Compound & Method & Remark & Tensile modulus [GPa] \\
\hline
amorphous Hf50In28Zn15As7 oxide & ML-r²SCAN+rVV10 & a learned potential made the glass & 121 \\
amorphous Ga45Mo42In13 oxide & ML-r²SCAN+rVV10 & a learned potential made the glass & 59 \\
a-Ge-S-Sb-Sn (35 at.% S, 23 at.% Sb and 6 at.% Sn, balance Ge) & ML-r²SCAN+rVV10 & a learned potential made the glass & 38 \\
a-Ba-Te-Se (37 at.% Te and 20 at.% Se, balance Ba) & ML-r²SCAN+rVV10 & a learned potential made the glass & 29 \\
a-Se-Sb-Zr (29 at.% Sb and 11 at.% Zr, balance Se) & ML-r²SCAN+rVV10 & a learned potential made the glass & 24 \\
amorphous niobium gallium titanium oxide (Nb$_{0.42}$Ga$_{0.38}$Ti$_{0.2}$O$_{2.02}$) & ML-r²SCAN+rVV10 & a learned potential made the glass & 86 \\
amorphous silicon sodium oxide (Si$_{0.69}$Na$_{0.31}$O$_{1.535}$) & ML-r²SCAN+rVV10 & a learned potential made the glass & 53 \\
amorphous In56Ag20Mg19Si5 oxide & ML-r²SCAN+rVV10 & a learned potential made the glass & 98 \\